Machine-learning estimates, not calculations

estimated HSE06 gives the (Co_i–Va_O) defect complex in monoclinic HfO2 (remark: shallow levels aren't counted) a donor level (1+/0) above Ev of 4.28 eV. ML-estimated HSE06 predicts that P on Si's site next to Se on C's site in 3C-SiC (F-43m) (remark: shallow levels aren't counted) has a double donor level (2+/1+) above Ev of 1.63 eV. surrogate HSE06 predicts that the (F_i–As_Zr) defect complex in m-O2Zr has an E_bind (> 0 is attractive) for EF = Ev + Eg/2 of 0.56 eV. estimated HSE06 predicts that the (O_i–Lu_Si) defect complex in low quartz (O2Si) (remark: shallow levels aren't counted) has a double donor level (2+/1+) above Ev of 0.55 eV. surrogate HSE06 predicts that As on O's site next to interstitial Cu in alpha-quartz GeO2 (P3121) has an E_bind (> 0 is attractive) for As_O (q = +1) + Cu_i (q = +1) → (As_O–Cu_i) (q = +2) of 0.05 eV. ML-estimated HSE06 predicts that the (Va_Ga–Ti_Ga) defect complex in zinc-blende AsGa has an E_bind (> 0 is attractive) for Ti_Ga (q = 0) + Va_Ga (q = -3) → (Ti_Ga–Va_Ga) (q = -3) of 0.28 eV. ML-HSE06 gives the (F_i–Sb_Be) defect complex in wurtzite BeO (remark: shallow levels aren't counted) a transition level (2-/5-) above Ev of 9.06 eV. surrogate HSE06 predicts that As on C's site next to Se on C's site in C (Fd-3m) has an E_bind (> 0 is attractive) for As_C (q = +1) + Se_C (q = +2) → (As_C–Se_C) (q = +3) of -3.57 eV. surrogate HSE06 gives the (Zn_Ce–Sr_Ce) defect complex in cubic CeO2 (remark: shallow levels aren't counted) a transition level (3-/4-) above Ev of 1.52 eV. ML-HSE06 predicts that the (O_i–Ga_O) defect complex in β-Ga2O3 has an E_bind (> 0 is attractive) for Ga_O (q = -1) + O_i (q = 0) → (Ga_O–O_i) (q = -1) of 2.42 eV. estimated HSE06 gives the (Na_i–Ba_Si) defect complex in Si-I an E_bind (> 0 is attractive) for Ba_Si (q = +1) + Na_i (q = +1) → (Ba_Si–Na_i) (q = +2) of 0.27 eV. ML-r2SCAN gives diffusion of interstitial arsenic in Se2W (P6_3/mmc) (bulk 2H, net charge 0) a migration barrier of 0.9 eV. ML-estimated r2SCAN predicts that diffusion of interstitial carbon in N4Si3 (P6_3/m) (β-phase, doubly negative) has a migration barrier of 1.17 eV. ML-estimated HSE06 gives the (N_O–Be_Al) defect complex in α-Al2O3 an E_bind (> 0 is attractive) for Be_Al (q = -1) + N_O (q = +1) → (Be_Al–N_O) (q = 0) of 1.17 eV. surrogate r2SCAN predicts that nitrogen-vacancy-assisted migration of nitrogen-site palladium in NTa (P-6m2) (WC-type) has a migration barrier of 4.82 eV. ML-predicted HSE06 gives the (Li_Ga–La_Ga) defect complex in wurtzite GaN an E_bind (> 0 is attractive) for n-type limit, EF = Ec of 0.28 eV.